Surrogate-model predictions

P-3m1 ZrTe2(0001) on Fm-3m Fe3Si(111)
functional: ML-estimated r²SCAN+rVV10
work of separation: 2.1 J/m^2

Co2FeGa(111)/Pt3Te4(0001) stack
functional: ML-estimated r²SCAN+rVV10
work of separation: 2.3 J/m^2

P63/mmc La(0001) on R-3m Sb(0001)
functional: ML-estimated r²SCAN+rVV10
work of separation: 1.4 J/m^2

Na(110)/IrGe(001) stack
functional: ML-estimated r²SCAN+rVV10
work of separation: 1.7 J/m^2

Co(0001) on NaCl(110) (rock salt structure)
functional: ML-estimated r²SCAN+rVV10
remark: this method failed a lab check: a work of adhesion's change between two substrates
work of separation: 0.6 J/m^2

TbHg(111)/β-Co(110) stack
functional: ML-estimated r²SCAN+rVV10
work of separation: 3.4 J/m^2

Pm-3n Cr3Si(100) on P42/mnm CrO2(101)
functional: ML-estimated r²SCAN+rVV10
work of separation: 3.1 J/m^2

Pd(111)/KCl(001) (rock salt type) interface
functional: ML-estimated r²SCAN+rVV10
remark: this method failed a lab check: a work of adhesion's change between two substrates
work of separation: 0.5 J/m^2

body-centered cubic W(110)/Pd7Se2(001) stack
functional: ML-estimated r²SCAN+rVV10
work of separation: 4 J/m^2

TaNi3(010)/CaAgP(10-10) stack
functional: ML-estimated r²SCAN+rVV10
remark: this method failed a lab check: work of separation
work of separation: 3.3 J/m^2

PtGeSe(010)/RbH(110) stack
functional: ML-estimated r²SCAN+rVV10
work of separation: 0.3 J/m^2

Cu3Al(001)/SrCO3(100) stack
functional: ML-estimated r²SCAN+rVV10
remark: this method failed a lab check: work of separation
work of separation: 0.9 J/m^2